Surrogate-model predictions

compound & space group & case & functional & migration barrier [eV] \\
\hline
hexagonal SiC & P6$_{3}$mc & migration of the Re$_{\mathrm{Si}}$–Va$_{\mathrm{Si}}$ pair, 4H, singly negative & ML-predicted hybrid DFT (HSE06) & 4.44 \\
SiO2 & P3221 & N migration by the interstitial mechanism, α-quartz, charge +1 & ML-estimated DFT (r2SCAN) & 1.35 \\